Machine-learning estimates, not calculations

Pm-3m PdCu3(110) on P63/mmc Mo2GaC(0001); surrogate r2SCAN+rVV10; work of separation 4.1 J/m²
R-3m As(0001) on R-3m Ba3P2O8(0001); surrogate r2SCAN+rVV10 (remark: this method failed a lab check: work of separation); work of separation 0.28 J/m²
Sn(100) (I4_1/amd) on top of CsBr(110) (Pm-3m); surrogate r2SCAN+rVV10 (remark: this method failed a lab check: work of separation); work of separation 0.29 J/m²
Ti3InN(110) (Pm-3m) on top of MgB2(10-10) (P6/mmm); surrogate r2SCAN+rVV10; work of separation 5.42 J/m²
Ti2N(101) (anti-rutile type)–Cr(110) interface; surrogate r2SCAN+rVV10 (remark: this method has passed no lab check, and failed one on pairs that react); work of separation 3.13 J/m²
ThP(100) (Fm-3m) on top of NaTlO2(10-14) (R-3m); surrogate r2SCAN+rVV10 (remark: this method failed a lab check: work of separation); work of separation 2.89 J/m²
V5Si3(101) (I4/mcm) on top of HoRh(110) (Pm-3m); surrogate r2SCAN+rVV10; work of separation 3.4 J/m²
Ti3InN(100) (Pm-3m) on top of Sb2Se3(101) (Pnma); surrogate r2SCAN+rVV10 (remark: this method failed a lab check: work of separation); work of separation 2.09 J/m²
TaS2(0001) (P6_3/mmc) on top of Y5Si3(10-10) (P6_3/mcm); surrogate r2SCAN+rVV10; work of separation 2.78 J/m²
Fm-3m Pt(100) on P-3m1 Ag2F(01-11); surrogate r2SCAN+rVV10; work of separation 2.3 J/m²
Mo5Si3(110) (I4/mcm) on top of Fe2B(101) (I4/mcm); surrogate r2SCAN+rVV10; work of separation 4.62 J/m²
Mo5Si3(101) (I4/mcm) on top of Pt3Ge(101) (I4/mcm); surrogate r2SCAN+rVV10; work of separation 3.82 J/m²
Sb2Se3(101) (Pnma) on top of YSF(10-10) (P6_3/mmc); surrogate r2SCAN+rVV10; work of separation 0.46 J/m²
Ag(100) (Fm-3m) on top of Zr3Te(100) (I-4); surrogate r2SCAN+rVV10; work of separation 2.03 J/m²
Pm-3m TiRu(110) on Im-3m Cr(100); surrogate r2SCAN+rVV10; work of separation 3.61 J/m²
SrHfO3(101) (Pnma) on top of CoCr2O4(100) (Fd-3m); surrogate r2SCAN+rVV10; work of separation 2.19 J/m²
ZrO2(111) (baddeleyite structure)–Fe(110) interface; surrogate r2SCAN+rVV10 (remark: this method failed a lab check: a work of adhesion's change between two substrates); work of separation 1.51 J/m²
CoGa(110) (Pm-3m) on top of KH(100) (Fm-3m); surrogate r2SCAN+rVV10 (remark: this method failed a lab check: work of separation); work of separation 0.53 J/m²
Pmmn Cu3Al(100) on R-3m SnSb2Te4(0001); surrogate r2SCAN+rVV10 (remark: this method failed a lab check: work of separation); work of separation 0.82 J/m²
MoC(10−10) (tungsten carbide type)–Sr(001) interface; surrogate r2SCAN+rVV10 (remark: this method has passed no lab check, and failed one on pairs that react); work of separation 2.24 J/m²
VSi2(11−21) (C40 type)–Ba(110) interface; surrogate r2SCAN+rVV10 (remark: this method has passed no lab check, and failed one on pairs that react); work of separation 1.74 J/m²
Pm-3n Nb3Te(100) on Pm-3m AuZn(110); surrogate r2SCAN+rVV10; work of separation 2.74 J/m²
P63/mmc Ti3AlC2(0001) on Fm-3m YB12(100); surrogate r2SCAN+rVV10; work of separation 4.91 J/m²
Cmcm BaPd(010) on Fm-3m BaS(100); surrogate r2SCAN+rVV10 (remark: this method failed a lab check: work of separation); work of separation 0.83 J/m²
SnTe(100) (Fm-3m) on top of SnO2(100) (P4_2/mnm); surrogate r2SCAN+rVV10; work of separation 0.54 J/m²
Fd-3m Ca2Ta2O7(110) on C2/c LiTa3O8(110); surrogate r2SCAN+rVV10; work of separation 1.23 J/m²
Sr-terminated SrZrO3(010) (orthorhombic perovskite type)–Co(0001) interface; surrogate r2SCAN+rVV10 (remark: this method failed a lab check: a work of adhesion's change between two substrates); work of separation 1.22 J/m²
La2BiO2(103) (I4/mmm) on top of HfH2(101) (I4/mmm); surrogate r2SCAN+rVV10; work of separation 1.31 J/m²
PdCoO2(01-15) (R-3m) on top of LaSeF(0001) (P6_3/mmc); surrogate r2SCAN+rVV10 (remark: this method failed a lab check: work of separation); work of separation 1.75 J/m²
Au(111) (Fm-3m) on top of NbGa3(101) (I4/mmm); surrogate r2SCAN+rVV10; work of separation 2.67 J/m²
FeNi(001) (P4/mmm) on top of GaN(110) (F-43m); surrogate r2SCAN+rVV10 (remark: this method failed a lab check: work of separation); work of separation 2.79 J/m²
CaCd2Sb2(0001) (P-3m1) on top of TlErS2(0001) (R-3m); surrogate r2SCAN+rVV10; work of separation 0.31 J/m²